Estimated by a model fitted to DFT

At the ML-estimated HSE06 level, the nearest-neighbour configuration of one Be atom in an interstitial position and a single Zr atom replacing Hf in HfSiO4 (I41/amd) shows a binding energy (positive if they attract) (Zr_Hf(-1) + Be_i(-1) → Zr_Hf–Be_i(-2)) of 0.58 eV. According to ML-predicted HSE06, the Ag_Y substitutional defect as a nearest neighbour of Zr substituting for Y in cubic Y2O3 (Ia-3) (remark: shallow levels aren't counted) has an energy of the 0/-1 transition below the conduction band bottom of 4.09 eV.